Estimates, from a fitted model

Columns: ML-estimated lattice constant a [Å]; ML-estimated volume per atom [Å³ per atom]; ML-estimated total thermal conductivity [W/(cm K)]
LaRu₀.₄Ni₁.₆ (Fd-3m, #227): 7.85 17.4 0.083
CoSbAs (P63/mmc): 6.307 17.6 0.072
O₂NaMoCl₆ (Fm-3m, #225): 9.70 24 0.0105
Li1.8Rb1.2IrN6O12 (Fm-3m): 8.88 12.4 0.0149
Mn₃Al₂Ge₃O₁₂ (Ia-3d, #230): 11.52 10.4 0.0396
Mn5Si0.42P0.58B2 (I4/mcm): 5.746 10.2 0.095
MnFePt (P6₃/mmc, #194): 3.200 14.1 0.284
CsTlO2 (R-3m): 3.633 18.4 0.0164
Dy₂Mn₁₄B (P4₂/mnm, #136): 8.71 14.1 0.0352
BaYSi₂Al₂O₂N₅ (P6₃mc, #186): 5.623 12.5 0.0329
BaTi₀.₃₇Zr₀.₆₃O₃ (Pm-3m, #221): 4.598 13.9 0.0478
Sr₂Nb₀.₂₈Co₀.₇₂O₄ (I4/mmm, #139): 4.945 13.7 0.0160
SrZrSi₃O₉ (P-6c2, #188): 7.39 13.6 0.0271
Eu₂MnO₄ (I4₁/acd, #142): 8.25 13.8 0.0354
ZrAs₂H₄O₉ (P4/ncc, #130): 8.85 11.6 0.0255
LaYbSb₂O₈ (I4₁/amd, #141): 6.85 13.6 0.0458